These calculated values have been blurred a little, so none is exact

According to approximate HSE06, a pair made of an oxygen vacancy and carbon on the oxygen site in o-HfO2 [Pca21] (remark: the host may rearrange around C_O–v_O(+6); C_O–v_O(+6) may not be converged; the host may rearrange around C_O(+4)) has a binding energy (positive if they attract) (C_O(+4) + v_O(+2) → C_O–v_O(+6)) of -0.46 eV. At the approximate r²SCAN level, S migration by the interstitial mechanism in SiC [P63mc] (4H, charge 0) shows a migration barrier (within the (0 0 1) plane) of 0.99 eV.